Machine-learning estimates for known or invented materials (not calculations).

- TaPd₂ deposited on BAs(110): ML-r²SCAN interfacial energy per unit area (γ_int) 1.22 J m⁻²
- Nb3Ge on GaN(0001): ML-r²SCAN interfacial energy per unit area (γ_int) 0.78 J m⁻²
- YIr deposited on AlAs(001): ML-r²SCAN interfacial energy per unit area (γ_int) 0.01 J m⁻²
- CoGa on c-BN(001): ML-r²SCAN interfacial energy per unit area (γ_int) 4.13 J m⁻²
- LaPd₅ deposited on Si(001): ML-r²SCAN interfacial energy per unit area (γ_int) -1.13 J m⁻²
- YPt₃ deposited on GaAs(110): ML-r²SCAN interfacial energy per unit area (γ_int) 0.27 J m⁻²
- NbNi3 on Ga2AsSb(110): ML-r²SCAN interfacial energy per unit area (γ_int) 0.73 J m⁻²
- Sr deposited on c-BN(001): ML-r²SCAN interfacial energy per unit area (γ_int) 3.11 J m⁻²
- PtSn₄ deposited on CdSe(101̄0): ML-r²SCAN interfacial energy per unit area (γ_int) 0.50 J m⁻²
- TiIr₃ deposited on InP(001): ML-r²SCAN interfacial energy per unit area (γ_int) 0.52 J m⁻²
- LaB6 on α-Ga2O3(0001): ML-r²SCAN interfacial energy per unit area (γ_int) -1.98 J m⁻²
- Ti₃Pt₅ deposited on ZnO(101̄0): ML-r²SCAN interfacial energy per unit area (γ_int) -0.11 J m⁻²
- Ca₃Au deposited on SiGe(110): ML-r²SCAN interfacial energy per unit area (γ_int) -0.29 J m⁻²
- Nb₃Pt deposited on CdTe(110): ML-r²SCAN interfacial energy per unit area (γ_int) 1.06 J m⁻²
- Eu deposited on Ge(111): ML-r²SCAN interfacial energy per unit area (γ_int) -2.12 J m⁻²
- MgLa deposited on CdSe(101̄0): ML-r²SCAN interfacial energy per unit area (γ_int) -2.60 J m⁻²
- C₄₉-TiSi₂ deposited on β-Ga₂O₃(100): ML-r²SCAN interfacial energy per unit area (γ_int) -1.55 J m⁻²
- VCoSi on β-Ga2O3(010): ML-r²SCAN interfacial energy per unit area (γ_int) 2.15 J m⁻²
- Hf₂Pd deposited on ZnO(0001̄): ML-r²SCAN interfacial energy per unit area (γ_int) -4.55 J m⁻²
- Nb₃Pt deposited on Ge(110): ML-r²SCAN interfacial energy per unit area (γ_int) 0.67 J m⁻²
- V₂C deposited on c-BN(001): ML-r²SCAN interfacial energy per unit area (γ_int) 4.02 J m⁻²
- Nb₃Se₄ deposited on Ge(111): ML-r²SCAN interfacial energy per unit area (γ_int) 0.75 J m⁻²
- V₃Si deposited on GaSb(110): ML-r²SCAN interfacial energy per unit area (γ_int) 1.15 J m⁻²
- ZrAg on AlGaN2(10-10): ML-r²SCAN interfacial energy per unit area (γ_int) -0.33 J m⁻²